compound & space group & case & theory & result \\
\hline
Ca$_3$RuCu$_2$ intermetallic & Pnma & - & ML-DFT-r2SCAN & lightness (L*) 77.4 \\
Ga$_4$Ge$_3$La$_2$Si & P$\bar{4}$m2 & - & ML-DFT-r2SCAN & interband contribution to ε$_2$ at 1.5 eV 32.1 \\
Hg7H4AgNO2S2 & P21/c & - & ML-r2SCAN+rVV10 & energy offset between the first and second valence bands 0.013 eV \\
BaSrAu$_2$Al$_2$ intermetallic & P$\bar{3}$m1 & - & ML-DFT-r2SCAN & interband contribution to ε$_2$ at 0.5 eV 32.9 \\
bismuth chromium oxide (BiCrO$_4$) & I4$_1$md & - & ML-DFT-HSE06 & density ρ 7.66 g/cm³ \\
Ba5Zn2CuI2O7 & I4/mmm & - & ML-r2SCAN+rVV10 & transverse sound velocity 2.24 km s⁻¹ \\
Cu$_2$FeGa$_2$Hf$_2$Sc & P$\bar{4}$m2 & - & ML-DFT-r2SCAN & transverse sound velocity 2.32 km s⁻¹ \\
(001)-oriented Hf$_4$H$_8$C$_{11}$N$_4$ surface & P$\bar{1}$ & from the bulk band edges & ML-r2SCAN+rVV10 & E$_{vac}$ − E$_{CBM}$ 2.89 eV \\